Estimates, from a fitted model

The ML-estimated fundamental gap of S3SiTi equals 1.31 eV. The ML-estimated formation enthalpy of NaRuNO equals -0.69 eV/atom. The ML-estimated fundamental gap of K3CaMnN3 equals 1.13 eV. The ML-estimated electronic permittivity of BiRhO3 equals 11. The ML-estimated bulk modulus of Te17S15 (Pm-3m, No. 221) equals 19 GPa. The ML-estimated electronic permittivity of Na3Tl2Sb2HS5 equals 5.8. The ML-estimated fundamental gap of BaHgGeTe4 equals 1.36 eV. The ML-estimated thermal conductivity of Cu3SnP7 equals 2.17 W/(m K). The ML-estimated modulus of elasticity of YbAlNi4 equals 164 GPa. The ML-estimated fundamental gap of Cs2KYI6 equals 2.41 eV. The ML-estimated bulk modulus of Ni2Mo3C0.38N0.62 (P4132, No. 213) equals 350 GPa. The ML-estimated melting point of Pd5Ir2 equals 1571 K. The ML-estimated fundamental gap of Li2EuSiSe4 (I-42m, No. 121) equals 2.53 eV. The ML-estimated thermal conductivity of KCaSn equals 1.49 W/(m K). The ML-estimated highest phonon frequency of Cs2NaMn(CO)6 equals 55.8 THz. The ML-estimated fundamental gap of Ba11Al6Mo2O24 equals 3.38 eV.